Estimates for ideal, clean interfaces

1. Hf(0001) [P6_3/mmc] on a LaInO3(110) [Pnma] substrate: ML-r2SCAN+rVV10 (remark: this method failed a lab check: work of separation) work of separation 3.6 J/m²
2. K(110) bonded to CaSnO3(001) (orthorhombic perovskite structure): ML-r2SCAN+rVV10 (remark: this method failed a lab check: a work of adhesion's change between two substrates) work of separation 1.1 J/m²
3. SrPd5(0001) [P6/mmm] on a Cu(110) [Fm-3m] substrate: ML-r2SCAN+rVV10 work of separation 3.5 J/m²
4. Pb(100) [Fm-3m] on a Zr3AlN(021) [Cmcm] substrate: ML-r2SCAN+rVV10 work of separation 2.2 J/m²
5. TiGe2(010) [Fddd] on a Ba5Nb4O15(0001) [P-3m1] substrate: ML-r2SCAN+rVV10 (remark: this method failed a lab check: work of separation) work of separation 0.5 J/m²
6. Nb2B3(010) [Cmcm] on an AuSn(10-11) [P6_3/mmc] substrate: ML-r2SCAN+rVV10 work of separation 3 J/m²
7. Gd2BiO2(103) [I4/mmm] on a Ni2Ge(101) [Pnma] substrate: ML-r2SCAN+rVV10 work of separation 1.5 J/m²
8. P63/mmc Os(0001) on Pnma YCuS2(100): ML-r2SCAN+rVV10 (remark: this method failed a lab check: work of separation) work of separation 2 J/m²
9. F-43m NbRuSb(100) on F-43m InP(100): ML-r2SCAN+rVV10 work of separation 2.6 J/m²
10. Os(0001) bonded to MoO2(010) (tugarinovite structure): ML-r2SCAN+rVV10 (remark: this method has passed no lab check, and failed one on pairs that react) work of separation 2.1 J/m²
11. Mg(0001) [P6_3/mmc] on a CaIr2P2(0001) [P3_221] substrate: ML-r2SCAN+rVV10 (remark: this method failed a lab check: work of separation) work of separation 1.9 J/m²
12. RbSmS2(0001) [R-3m] on a SrMg2Bi2(0001) [P-3m1] substrate: ML-r2SCAN+rVV10 work of separation 0.2 J/m²